Approximate values from a learned model for known or invented materials (not simulated directly).

Gd7YW12O48 (R3) was studied in ML-HSE06, where its static dielectric constant equals 5.9.